Machine-learning estimates, not calculations

Calculations on the Rb₃AuO (100) (Pm3̄m)/Ca₃Ti₂O₇ (100) (Cmc2₁) interface with surrogate r2SCAN+rVV10 yield a work of separation of 0.5 J/m².